Note: every value here is a machine-learned estimate of the named method's result; none was calculated or measured. Some random noise has been added.

For an extra Fe atom between lattice sites where Ni3Sb meets Si(111) (remark: an idealized interface), we find the ML-r2SCAN dopant segregation energy (best interface site relative to the semiconductor interior, negative if the interface is preferred) to be -1.6 eV.
The ML-r2SCAN prediction for the segregation energy (negative when the best interface site is more stable than a site inside the semiconductor) of one Ga atom in place of a host Si atom at the interface that Si(110) forms with Zn (remark: an idealized interface) is -0.7 eV.
For the interfacial segregation energy for the Cu interstitial at the Si(001) face beneath a layer of AuAl2 (fluorite type) (remark: an idealized interface), the ML-r2SCAN value is -1.6 eV.
At the ML-r2SCAN level, the segregation energy (best interface site versus semiconductor bulk, negative values favour pile-up) for the W_i defect placed at the NiB-on-Si(001) interface (remark: an idealized interface) is -2.7 eV.
What does ML-r2SCAN give for the segregation energy per atom (most stable interface position minus a position inside the semiconductor) of substitutional Mg at an interface site in the CoSi2 (fluorite type)/Si(111) stack (remark: an idealized interface)? -2.86 eV.
The ML-r2SCAN number for the best-site segregation energy (interface minus semiconductor interior) of the Pd/Si(110) interface with substitutional As on the Si site (remark: an idealized interface) is -0.86 eV.
[ML-r2SCAN] The dopant segregation energy (positive if the dopant prefers the semiconductor interior to every interface site) for Al on the Si sublattice at the interface that SiGe(110) forms with NiSi (MnP type) (remark: an idealized interface) is -0.8 eV.
The ML-r2SCAN functional places the best-site segregation energy for a single Mo interstitial at the interface that Si(001) forms with ScRu (remark: an idealized interface) at -2.39 eV.
System: interstitial Na placed at the Ca2N-on-Si(111) interface (remark: an idealized interface); functional: ML-r2SCAN; segregation energy per dopant atom: -0.88 eV.
Method: ML-r2SCAN; property: dopant segregation energy (positive if the dopant prefers the semiconductor interior to every interface site); structure: the HfSi (FeB type)/SiGe(110) interface with Hf at an interstitial site (remark: an idealized interface); value: -2.88 eV.
Note on a single Ru interstitial at the SiGe(110) face beneath a layer of Pt2Si (remark: an idealized interface): bulk-to-interface segregation energy with ML-r2SCAN is about -2.4 eV.
In this work, the segregation energy (final minus initial energy as the dopant leaves the semiconductor interior for the best interface site) for the S_i defect at the interface between YZn3 (relaxed from COD 2106397) and Si(110) (remark: an idealized interface) at the ML-r2SCAN level is -3.38 eV.
